Estimates, from a fitted model

For each compound: ML-estimated volume modulus [GPa]; ML-estimated characteristic Debye temperature [K]; ML-estimated coefficient of thermal conductivity [W m⁻¹ K⁻¹]
RhOs4 370 460 80
Cd2P6 59 280 3.5
CeCrSb3 [Pbcm] 78 210 3.5
Ca1.01Sn0.9595Hf0.0505Fe0.01Si0.98O5 120 510 3.1
H4 K1 P1 10 280 2.4
LaMn0.6Ga0.4O3 160 420 2.9
Tl1.82Cd0.18Mn2O7 200 370 3.0
hexagonal Al2 Co1 [P63/mmc, hexagonal] 130 580 30
As0.88P0.12 38 250 4.9
Au3 Y5 74 170 2.8
B5 Bi1 Ca2 100 450 9
trigonal Ca1 Mg1 N2 Ni1 [P-3m1, trigonal] 90 470 6.5
Mg0.46Ni1.54SiO4 170 670 4.8
O5 Tb2 V1 130 410 2.3
B1 Ce1 Ir3 220 240 6.1
YMoS4 64 290 2.8
Co4Ru2O9 170 430 5.2
TbSc3B4O12 160 600 6.5
Ba2CdTl2(NiO4)2 110 280 1.7
trigonal Lu2 N1 [P-31m, trigonal] 120 300 15
Ca0.97Ti0.104Hf0.416Ge1.5O5 120 440 1.9
Pd1 Sb1 Sm1 90 260 2.0
Ag1 Nd1 Te2 46 190 0.9
LiVI1.4N0.6O8 33 290 1.0